Machine-learning estimates, not calculations

compound; theory; remark; work of separation [J/m²]
R-3m RbErO2(0001) grown on Pnma LaYO3(100); estimated r2SCAN+rVV10; -; 0.3
P6/mmm VB2(10-12) grown on P6_3/mmc V2AlC(0001); estimated r2SCAN+rVV10; -; 4.8
I4_1/amd Sn(101) grown on C2/c Nb2O5(100); estimated r2SCAN+rVV10; this method failed a lab check: work of separation; 0.5
P-3m1 La2O3(0001) grown on Fm-3m BaF2(111); estimated r2SCAN+rVV10; -; 0.5
Fm-3m AcH2(111) grown on P6/mmm YGa2(11-20); estimated r2SCAN+rVV10; -; 2
P4/nmm ZrS(001) grown on P6_3/mmc VP(10-10); estimated r2SCAN+rVV10; -; 0.7
Fm-3m BaTe(100) on Cmcm CaSO4(010); estimated r2SCAN+rVV10; -; 0.6
Pnma Pt3Ge2(100) grown on Pna2_1 MgGeN2(100); estimated r2SCAN+rVV10; this method failed a lab check: work of separation; 2.3